Estimated by a model fitted to DFT

wurtzite BeO, +2 state of the interstitial Ti atom
functional: surrogate HSE06
migration barrier: 1.24 eV

Ge (space group Fd-3m), mobile interstitial F with charge +1, diamond-cubic
functional: surrogate HSE06
long-range migration barrier: 1.59 eV

TiO2 (space group P42/mnm), vanadium migration by the interstitial mechanism, rutile, charge +2
functional: surrogate r2SCAN
migration barrier: 1.52 eV

Y3Al5O12 (space group Ia-3d), Br_O–V_O complex with charge +3, garnet
functional: ML-predicted r2SCAN
migration energy: 2.18 eV

quartz-type GeO2, O-site C with an adjacent O vacancy carrying total charge 0
functional: ML-r2SCAN
energy barrier for diffusion (excluding formation): 3.02 eV

CaF2, 0 state of the Se_F-V_F pair, fluorite-type
functional: ML-predicted r2SCAN
activation energy for migration: 2.17 eV

ZrO2 (space group P42/nmc), mobile interstitial Ar [0], tetragonal
functional: ML-estimated r2SCAN
rate-limiting migration barrier: 1.28 eV

C (space group Fd-3m), Fe_C–V_C pair with charge 0, diamond-cubic
functional: ML-r2SCAN
migration energy: 7.97 eV